Estimates from a network trained on simulations for known or invented materials (not calculations):

Within ML-r²SCAN, tetragonal Y2Fe3ZnGa4 [P-4m2] is found to have a modulus of hydrostatic compression of 96 GPa. trigonal TiWSe5 [P-3] was studied in ML-r2SCAN+rVV10, where its magnetic moment per atom equals 0.000 Bohr magnetons per atom. Within ML-r2SCAN+SOC, orthorhombic Sr3BiB [Pnma] is found to have a k-linear conduction-band spin-splitting coefficient of 0.0000 eV Å. BaCoS2O8 [Cmm2] was studied in ML-r2SCAN+U, where its separation of the two highest valence bands in the VBM spin channel equals 0.024 eV.